# Machine-learning estimates

Task: estimate the ML-r2SCAN result for TiGe$_{2}$V$_{2}$Ni$_{14}$Te (I4mm).
Answer: cohesive energy 4.73 eV/atom

Task: estimate the ML-r2SCAN+rVV10 result for Pt$_{5}$ZnSe (P4/mmm).
Answer: cohesive energy 5.16 eV/atom

Task: estimate the ML-r2SCAN+rVV10 result for C$_{6}$H$_{6}$BaP$_{4}$S$_{2}$ (P2$_{1}$/c).
Answer: cohesive energy 4.64 eV/atom

Task: estimate the ML-r2SCAN result for Be$_{3}$Fe$_{3}$As$_{5}$Sb (P$\bar{1}$).
Answer: cohesive energy 3.63 eV/atom

Q: What does ML-r2SCAN+rVV10 give for Li$_{2}$TiNbVO$_{8}$ (C2/m)?
A: The cohesive energy is 6.12 eV/atom.

Q: What does ML-r2SCAN give for Ti$_{2}$SnO$_{2}$ (I4/mmm)?
A: The cohesive energy is 5.75 eV/atom.

Task: estimate the ML-r2SCAN+rVV10 result for NbCr$_{2}$C$_{2}$ (P$\bar{3}$).
Answer: cohesive energy 6.17 eV/atom

Task: estimate the ML-r2SCAN result for LaRuIn$_{5}$ (Cmmm).
Answer: cohesive energy 3.57 eV/atom